Formula & Space group & Functional & Bare plasma frequency ω$_{pl}$ [eV] \\
\hline
Mg17GeAl11 & Cm & ML-r²SCAN & 3.85 \\